Estimates from a network trained on simulations:

- film of B$_{0.6}$Ga$_{0.4}$O$_{1.5}$ on ML MoTe$_{2}$: ML-r2SCAN with hybrid band edges (remark: a learned potential made the glass; this method failed a lab check) conduction band offset (B$_{0.6}$Ga$_{0.4}$O$_{1.5}$ relative to MoTe$_{2}$) 1.03 eV
- film of Zr$_{0.9}$P$_{0.1}$O$_{2.05}$ on GaN: ML-r2SCAN with hybrid band edges (remark: a learned potential made the glass; this method failed a lab check) conduction band offset (Zr$_{0.9}$P$_{0.1}$O$_{2.05}$ relative to GaN) 1.60 eV
- amorphous La0.9Ba0.1O1.45 on GaSb: ML-r2SCAN with hybrid band edges (remark: a learned potential made the glass; this method failed a lab check) conduction band offset (La$_{0.9}$Ba$_{0.1}$O$_{1.45}$ relative to GaSb) 2.17 eV
- film of Y$_{0.8}$Si$_{0.2}$O$_{1.6}$ on GaSb: ML-r2SCAN with hybrid band edges (remark: a learned potential made the glass; this method failed a lab check) conduction band offset (Y$_{0.8}$Si$_{0.2}$O$_{1.6}$ relative to GaSb) 2.46 eV
- film of Y$_{0.9}$Al$_{0.1}$O$_{1.5}$ on ML WSe$_{2}$: ML-r2SCAN with hybrid band edges (remark: a learned potential made the glass; this method failed a lab check) conduction band offset (Y$_{0.9}$Al$_{0.1}$O$_{1.5}$ relative to WSe$_{2}$) 2.71 eV
- film of Mg$_{0.8}$Si$_{0.2}$O$_{1.2}$ on ML WSe$_{2}$: ML-r2SCAN with hybrid band edges (remark: a learned potential made the glass; this method failed a lab check) conduction band offset (Mg$_{0.8}$Si$_{0.2}$O$_{1.2}$ relative to WSe$_{2}$) 2.41 eV
- film of Al$_{0.5}$P$_{0.5}$O$_{1.22}$N$_{0.52}$ on AlGaAs$_{2}$: ML-r2SCAN with hybrid band edges (remark: a learned potential made the glass; this method failed a lab check) conduction band offset (Al$_{0.5}$P$_{0.5}$O$_{1.22}$N$_{0.52}$ relative to AlGaAs$_{2}$) 2.31 eV
- film of Lu$_{2}$Si$_{2}$O$_{7}$ on GaN: ML-r2SCAN with hybrid band edges (remark: a learned potential made the glass; this method failed a lab check) conduction band offset (Lu$_{2}$Si$_{2}$O$_{7}$ relative to GaN) 2.78 eV
- film of Mg$_{0.6}$Hf$_{0.4}$O$_{1.4}$ on GaN: ML-r2SCAN with hybrid band edges (remark: a learned potential made the glass; this method failed a lab check) conduction band offset (Mg$_{0.6}$Hf$_{0.4}$O$_{1.4}$ relative to GaN) 1.58 eV
- film of Sc$_{0.7}$Zr$_{0.3}$O$_{1.41}$N$_{0.16}$ on GaN: ML-r2SCAN with hybrid band edges (remark: a learned potential made the glass; this method failed a lab check) conduction band offset (Sc$_{0.7}$Zr$_{0.3}$O$_{1.41}$N$_{0.16}$ relative to GaN) 1.38 eV
- film of B$_{0.7}$La$_{0.3}$O$_{1.5}$ on Si: ML-r2SCAN with hybrid band edges (remark: a learned potential made the glass; this method failed a lab check) conduction band offset (B$_{0.7}$La$_{0.3}$O$_{1.5}$ relative to Si) 2.73 eV
- film of LaO$_{1.29}$N$_{0.14}$ on Ga$_{2}$AsSb: ML-r2SCAN with hybrid band edges (remark: a learned potential made the glass; this method failed a lab check) conduction band offset (La$_{1}$O$_{1.29}$N$_{0.14}$ relative to Ga$_{2}$AsSb) 2.00 eV
- amorphous In0.7Al0.3O1.5 on 4H-SiC: ML-r2SCAN with hybrid band edges (remark: a learned potential made the glass; this method failed a lab check) conduction band offset (In$_{0.7}$Al$_{0.3}$O$_{1.5}$ relative to 4H-SiC) -1.85 eV
- film of Tm$_{0.9}$La$_{0.1}$O$_{1.5}$ on ML MoTe$_{2}$: ML-r2SCAN with hybrid band edges (remark: a learned potential made the glass; this method failed a lab check; 4f levels left out) conduction band offset (Tm$_{0.9}$La$_{0.1}$O$_{1.5}$ relative to MoTe$_{2}$) 2.77 eV
- amorphous Al0.6Sc0.4O1.5 on Si: ML-r2SCAN with hybrid band edges (remark: a learned potential made the glass; this method failed a lab check) conduction band offset (Al$_{0.6}$Sc$_{0.4}$O$_{1.5}$ relative to Si) 1.69 eV
- amorphous B0.7Sm0.3O1.29N0.14 on GaN: ML-r2SCAN with hybrid band edges (remark: a learned potential made the glass; this method failed a lab check; 4f levels left out) conduction band offset (B$_{0.7}$Sm$_{0.3}$O$_{1.29}$N$_{0.14}$ relative to GaN) 3.12 eV